Within ML-r²SCAN, the (110) surface plane of Ca1 Co1 (space group Pmma) is found to have a vacuum work function of 2.72 eV. Within ML-r²SCAN, the (0001) surface plane of B2 Ni7 Sc3 (space group R-3m) is found to have a vacuum work function of 3.39 eV. The (01-13) surface plane of In1 La1 Pt2 (space group P-3m1) was studied in ML-r²SCAN, where its vacuum work function equals 3.52 eV. Within ML-r²SCAN, the (10-12) surface plane of La1 N2 W1 (space group P63/mmc) is found to have a vacuum work function of 2.73 eV. Within ML-r²SCAN, the (10-1) surface plane of Ag3 In1 Mg1 (space group P21/m) is found to have a vacuum work function of 4.13 eV. The (010) surface of Pd3GeBi2 (space group Cmc21) was studied in ML-r²SCAN, where its vacuum work function equals 4.27 eV. Within ML-r²SCAN, the (001) surface plane of Bi1 Hg1 La1 (space group Cmcm) is found to have a vacuum work function of 3.67 eV. The (0001) surface plane of Al2 Co1 W1 (space group P63/mmc) was studied in ML-r²SCAN, where its vacuum work function equals 4.29 eV.